# Machine-learning estimates for real and hypothetical materials (not calculations)

With ML-r2SCAN meta-GGA, we obtain for hexagonal CIn5Sn3 (space group P63/mcm) a 700–1350 nm absorption cross section per volume of a sphere in water in the small-particle limit of 2.07 μm²/μm³.
With ML-r2SCAN meta-GGA, we obtain for triclinic CoSe2Te (space group P1) a 700–1350 nm absorption cross section per volume of a sphere in water in the small-particle limit of 4.22 μm²/μm³.
With ML-r2SCAN meta-GGA, we obtain for cubic Ca2Pa2Pt7Sr (space group P-43m) a 700–1350 nm absorption cross section per volume of a sphere in water in the small-particle limit of 5.49 μm²/μm³.
With ML-r2SCAN meta-GGA, we obtain for orthorhombic Cu12Ga5Zn5Zr2 (space group Immm) a 700–1350 nm absorption cross section per volume of a sphere in water in the small-particle limit of 4.14 μm²/μm³.
With ML-r2SCAN meta-GGA, we obtain for tetragonal Ge2NiRh4Sn (space group P4/mmm) a 700–1350 nm absorption cross section per volume of a sphere in water in the small-particle limit of 4.47 μm²/μm³.
Calculations on monoclinic GeIrPd (space group P21/m) with ML-r2SCAN meta-GGA yield a 700–1350 nm absorption cross section per volume of a sphere in water in the small-particle limit of 5.42 μm²/μm³.
With ML-r2SCAN meta-GGA, we obtain for tetragonal AuCu2Ir3 (space group P4/mmm) a 700–1350 nm absorption cross section per volume of a sphere in water in the small-particle limit of 2.44 μm²/μm³.
With ML-r2SCAN meta-GGA, we obtain for tetragonal MnP2RuSr (space group I-4m2) a 700–1350 nm absorption cross section per volume of a sphere in water in the small-particle limit of 6.62 μm²/μm³.